Machine-learning estimates, not calculations

Within estimated HSE06 hybrid DFT, the complex formed by an arsenic substitutional on oxygen and a silicon substitutional on hafnium in HfO2 in No. 29 is found to have a binding energy (positive if they attract) (As_O(-1) + Si_Hf(-2) → As_O–Si_Hf(-3)) of 0.67 eV.

Within ML-HSE06 hybrid DFT, the complex formed by a nitrogen substitutional on carbon and interstitial manganese in 4H-SiC is found to have a binding energy (positive if they attract) (N_C(+1) + Mn_i(-1) → N_C–Mn_i(0)) of 1.01 eV.